monoclinic PtTi2O6 in C2/c, no. 15 by ML-hybrid DFT (HSE06) => predicted energy gap 2.56 eV
orthorhombic Sc2HfP in Cmcm, no. 63 by ML-hybrid DFT (HSE06) => predicted energy gap 0.00 eV
Li3CoMnAlMo2O8 in C222 by ML-hybrid DFT (HSE06) => predicted energy gap 2.84 eV
tetragonal Cs3Ca2H7 in I4/mmm, no. 139 by ML-hybrid DFT (HSE06) => predicted energy gap 4.14 eV